Estimates, from a fitted model

For each compound: ML-estimated band gap [eV]; ML-estimated formation enthalpy [eV per atom]
SmGaO3 4.94 -3.09
ScCuTeSe 0.74 -1.09
Ga0.35In1.65Se3 1.95 -0.67
Ag0.01In2Se0.3S2.7 2.07 -0.72
Rb2PbBr3Cl3 2.35 -1.41
NaPNiS4 1.82 -0.69
Mn0.89Co0.11GeO2 2.66 -1.67
Cs2KYbBr6 3.12 -2.15
BaB1.9Al0.1S4 (No. 9) 3.56 -1.19
Sc4SnSe7 1.15 -1.59
Eu3B0.92Bi0.08MoO9 2.66 -2.99
Fe1.04Te0.97Se0.03 0.54 -0.14
Li0.7K0.3CdScO3 4.31 -2.59
Sr12Ta5Co3O29 2.43 -3.03
As0.7Sb0.3Se24I3 1.76 0.03
P8.91W0.09Se2 1.24 -0.08
Na3ErF0.75Cl5.25 (No. 14) 6.65 -2.46
EuPrNaCl6 3.29 -2.60
Cs3NbO4 4.85 -2.39
Ta2S5 0.81 -1.01
Cu2SnPbSe4 (Ama2) 1.01 -0.36
Na6SbP24OsSe10 1.54 -0.38
Zn2Sb2O7 3.65 -1.69
Rb3Ga0.9In0.1P2 1.37 -0.55